| Crystal | Space group | Theory | Optical dielectric constant calculated with r2SCAN |
|---|---|---|---|
| Cd2MgTe3 | Cc | ML-DFT-r2SCAN | 6.41 |